Surrogate-model predictions

According to estimated r²SCAN, molybdenum diffusing interstitially in Al2O3 [#12] (θ-phase, q = +6) has a migration barrier of 2.37 eV.

According to ML-predicted HSE, Li migration by the vacancy mechanism in GaSb [F-43m] (zinc-blende, on Ga's site, paired with a vacancy of Ga, charge +1) has a migration barrier of 1.3 eV.

According to ML-HSE, the complex formed by a sodium-for-boron substitution and a calcium-for-boron substitution in cubic BAs [#216] has a binding energy of the complex for Ca_B[+] + Na_B[0] -> (Ca_B-Na_B)[+] (> 0 is attractive) of 1.21 eV.

At the ML-estimated HSE level, the complex formed by a nitrogen-for-oxygen substitution and a silver-for-indium substitution in ZnGaInO4 [#10] (alloy in an ordered configuration) shows a binding energy of the complex for Ag_In[0] + N_O[4+] -> (Ag_In-N_O)[4+] (> 0 is attractive) of 2.47 eV.